Estimates, from a fitted model

ML-estimated bulk modulus K [GPa]:
As1 Er1 O4: 144
Fe15 S22: 54
Gd1 K1 S4 Si1 (P2₁, No. 4): 29.4
Mn₂.₈Co₀.₂TeO₆: 133
Sb24Ge136: 60
O7 Rb4 V2: 29.4
Pr0.95Nd0.05Co1.78As2: 82
Li2 Mg1 O6 Si2: 92
Pd₃Sn₀.₉₇In₀.₀₃: 164
Bi₀.₁Sb₁.₉Se₃: 31.9
K1 O8 S2 Yb1: 47.1
Al1 Au1 Ga1 Li1: 88
Y₀.₉₉₂La₀.₀₀₈As₀.₉₉₄Nb₀.₀₀₆O₄: 141
Br1 Eu1 La2 O4: 83
Br4 Fe1 Rb2: 15.7
H8 I6 Mo1 N2: 11.2
B3 Fe4: 233
H1 Pt1: 215
Nb0.02Zr0.98: 92
Br5 K1 Mn2: 15.5
F2 S1: 9.9
KCaF3: 50
B1 C4 Hg1 Sb4: 33.2
Zn₀.₆₄Mn₀.₃₆Se: 57
O1 Re2: 340
Ba₃MoNbO₈.₄₇Se₀.₀₃: 69
Au2 Na3: 31.8
Zn₀.₈₇Fe₀.₁₃Se: 60
LiSc0.99Cr0.01SiO4: 129
Ca1 Sn6: 46.4
SeBa2O5: 62
As1 Co1 O4: 61